Formula	Space group	Functional	Surface energy [J/m2]
Ca3LaGaSb4(011) slab	P21/c	ML-r2SCAN meta-GGA	0.57
FeAs4(10-1) slab	C2/c	ML-r2SCAN meta-GGA	0.91
CaCuMn2(111) slab	P4/nmm	ML-DFT (PBEsol)	1.16
fcc iron(I) hydride(331) slab	-	ML-r2SCAN meta-GGA	1.48